Approximate values from a learned model for real and hypothetical materials

| Crystal | Method | Remark | Ideal work of separation (W_sep) [J/m^2] |
|---|---|---|---|
| body-centered tetragonal In(101)/TiSi2(001) [Fddd] interface | ML-r²SCAN+rVV10 | this method failed a lab check | 1.76 |
| β-SiB3(100)/cubic GeTe(100) interface | ML-r²SCAN+rVV10 | this method failed a lab check | 2.15 |
| I4/mcm Ta2B(001) on Ia-3 Dy2O3(110) | ML-r²SCAN+rVV10 | this method failed a lab check | 1.84 |
| Zr2AlN(0001) [P6_3/mmc]/cubic TaN(100) interface | ML-r²SCAN+rVV10 | this method failed a lab check | 3.69 |
| bcc Nb(100)/cubic ZnS(100) interface | ML-r²SCAN+rVV10 | this method failed a lab check | 2.92 |
| Pnma LaGaO3(100) on I-42d CuAlTe2(110) | ML-r²SCAN+rVV10 | this method failed a lab check | 1.21 |
| P4/nmm LiOH(001) on P42/nmc ZrO2(001) | ML-r²SCAN+rVV10 | this method failed a lab check | 0.51 |
| cubic FeRh(100)/tetragonal SrNb4O6(001) interface | ML-r²SCAN+rVV10 | this method failed a lab check | 2.36 |
| TiSi2(010) [Fddd]/orthorhombic Sr2PdO3(001) interface | ML-r²SCAN+rVV10 | this method failed a lab check | 1.33 |
| cubic CaS(100)/delafossite PtCoO2(0001) interface | ML-r²SCAN+rVV10 | this method failed a lab check | 2.48 |
| monoclinic Nb2Se(100)/hexagonal MoS2(0001) interface | ML-r²SCAN+rVV10 | this method failed a lab check | 0.71 |
| face-centered cubic Ag(111)/α-B6O(10-11) interface | ML-r²SCAN+rVV10 | this method failed a lab check | 2.22 |